crystal; symmetry; theory; result
Ru(O2)F2; P21; ML-r²SCAN+U+rVV10 shifted to the HSE06 gap; Abbe number Vd 4.81
Na4InB2Te8Pb; #121; ML-r²SCAN+rVV10; absorptive part of the interband relative permittivity at 1 eV 4.71
Ti5GaSi3C2Se; #156; ML-r2SCAN; P-wave velocity VP 7.36 km/s
PtAl4B; #141; ML-r2SCAN; lowest-energy plasmon 17.5 eV